crystalline Ta3Al/a-Al2O3, with 7 interfacial O atoms per nm² was studied in ML-DFT-r2SCAN (remark: a learned potential made the glass), where its unrelaxed Wad equals 1.87 J/m2.
Be3Ir/a-ZrO2 was studied in ML-DFT-r2SCAN (remark: a learned potential made the glass), where its unrelaxed Wad equals 3.72 J/m2.
Within ML-DFT-r2SCAN, Lu3Be/a-SiO2 (remark: a learned potential made the glass) is found to have an unrelaxed Wad of 3.59 J/m2.
Cu3Cd on amorphous Al2O3 was studied in ML-DFT-r2SCAN (remark: a learned potential made the glass), where its unrelaxed Wad equals 0.75 J/m2.
Au3Zr/a-HfO2 was studied in ML-DFT-r2SCAN (remark: a learned potential made the glass), where its unrelaxed Wad equals 2.10 J/m2.
Within ML-DFT-r2SCAN, Ca3Ba/a-HfSiO4 (remark: a learned potential made the glass) is found to have an unrelaxed Wad of 2.73 J/m2.
TaLu/a-ZrO2 was studied in ML-DFT-r2SCAN (remark: a learned potential made the glass), where its unrelaxed Wad equals 4.31 J/m2.
Within ML-DFT-r2SCAN, crystalline HfPtC2/a-ZrO2, with 7 interfacial O atoms per nm² (remark: a learned potential made the glass) is found to have an unrelaxed Wad of 3.12 J/m2.